Estimated by a model fitted to DFT

- AlF$_3$(0001) [R-3c]/Se(10-10) [P3$_1$21] junction: ML-estimated r²SCAN+rVV10 work of interfacial separation 0.2 J/m2